Neural-network predictions for materials that may not exist (not first-principles results):

ML-r²SCAN predicts that non-crystalline Si0.55Sr0.24Ta0.21OxNy (N/(N+O) = 0.35) (remark: a learned potential made the glass) has an energy of formation of -2.32 eV/atom.
ML-r²SCAN gives non-crystalline La2O3/Al2O3-doped SiO2 (15.5 mol% La2O3 and 8.7 mol% Al2O3) (remark: a learned potential made the glass) an energy of formation of -3.16 eV/atom.
ML-r²SCAN predicts that non-crystalline SrO-Ta2O5-SiO2 (15.6 mol% Ta2O5 and 10.4 mol% SiO2, balance SrO) (remark: a learned potential made the glass) has an energy of formation of -3.15 eV/atom.
ML-r²SCAN gives amorphous Sb76Sr24 oxide (remark: a learned potential made the glass) an energy of formation of -2.10 eV/atom.
ML-r2SCAN+D3 predicts that non-crystalline As23Ga10Ge4Se18Te45 (remark: a learned potential made the glass) has an energy of formation of -0.05 eV/atom.
ML-r²SCAN gives amorphous Al45Y35Ge20 oxide (remark: a learned potential made the glass) an energy of formation of -3.14 eV/atom.
ML-r²SCAN predicts that non-crystalline MgO-SiO2-Al2O3-SrO (32.8 mol% SiO2, 5.8 mol% Al2O3 and 4.2 mol% SrO, balance MgO) (remark: a learned potential made the glass) has an energy of formation of -2.97 eV/atom.
ML-r²SCAN predicts that amorphous Mg40Ti38Si13Ta9 oxide (remark: a learned potential made the glass) has an energy of formation of -2.95 eV/atom.
ML-r2SCAN+D3 gives non-crystalline Fe49S42Se9 (remark: a learned potential made the glass) an energy of formation of -0.98 eV/atom.
ML-r²SCAN gives non-crystalline Si0.74Y0.26OxNy (N/(N+O) = 0.37) (remark: a learned potential made the glass) an energy of formation of -2.39 eV/atom.
ML-r²SCAN predicts that amorphous Se89Sr11 oxynitride with 35% N (remark: a learned potential made the glass) has an energy of formation of -1.15 eV/atom.
ML-r²SCAN gives non-crystalline La2O3-Al2O3-SiO2 (37.7 mol% Al2O3 and 11.3 mol% SiO2, balance La2O3) (remark: a learned potential made the glass) an energy of formation of -3.42 eV/atom.
ML-r²SCAN predicts that non-crystalline Ta2O5-SiO2-Y2O3 (33.6 mol% Ta2O5 and 6.3 mol% Y2O3, balance SiO2) (remark: a learned potential made the glass) has an energy of formation of -3.01 eV/atom.
ML-r²SCAN gives non-crystalline SiO2-Al2O3-La2O3 (15 mol% Al2O3 and 10 mol% La2O3, balance SiO2) (remark: a learned potential made the glass) an energy of formation of -3.10 eV/atom.
ML-r2SCAN+D3 predicts that non-crystalline As20Ge11Sb28Se36Te5 (remark: a learned potential made the glass) has an energy of formation of -0.05 eV/atom.
ML-r²SCAN gives non-crystalline SrO-SiO2-Al2O3-Y2O3 (30 mol% SiO2, 7.2 mol% Al2O3 and 3.9 mol% Y2O3, balance SrO) (remark: a learned potential made the glass) an energy of formation of -3.23 eV/atom.